Surrogate-model predictions for materials that may not exist

With ML-r2SCAN and HSE06, we obtain for Sr₈Ca₇AgO₁₆ (strontium calcium silver oxide) (C2/m) a phonon contribution to the static permittivity of 14.5.
With ML-r2SCAN+rVV10, we obtain for Sc3Se2S (I4/mmm) an unscreened Drude plasma energy of 4.87 eV.